Source of all values: a machine-learned model estimating the named method's output, not calculations or measurements. Some random noise has been added.

Note on a vacancy in Si after capturing interstitial Ta: neutral binding energy (referenced to the two isolated neutral defects, positive if pairing is favoured) with ML-predicted HSE06 is 3.0 eV.
[ML-predicted HSE06] The pairwise binding energy for the nearest-neighbour pair of Fe at an interstitial site and Na occupying one Si site in SiGe (F-43m) (remark: all defects neutral) is about 1.59 eV.
Evaluating the interstitial trapping energy (energy before capture minus energy after, neutral charge states throughout) for interstitial Hf attached to the AlV cluster in Ge with ML-predicted HSE06 gives about 2.5 eV.
The neutral-state binding energy for a defect pair in Si with a substitutional Y atom next to the Co_Si substitutional defect, according to ML-predicted HSE06, is about 1.6 eV.
[ML-predicted HSE06] The neutral-interstitial binding energy for an extra Zn atom between lattice sites bound to the vacancy-dopant cluster Al4V in Si (Fd-3m) is 2.0 eV.
Evaluating the neutral-interstitial binding energy for the C interstitial trapped by a vacancy with one Zn on neighbouring lattice sites in silicon with ML-predicted HSE06 gives 5.0 eV.
We consider the 1NN complex of H at an interstitial site with a single Ti interstitial in silicon (remark: all defects neutral), for which the ML-predicted HSE06 defect-pair binding energy is 1.62 eV.
Applied to the SZn2V cluster in silicon, ML-predicted HSE06 gives the overall cluster binding energy (all species neutral, positive when more stable than the fully separated parts) as about 6.07 eV.
